Surrogate-model predictions

Formula	Method	Work of separation [J/m²]
Co2AlSi2 (0001) [P-3m1]/PtSn2 (111) [Fm-3m]	ML-estimated r2SCAN+rVV10	1.47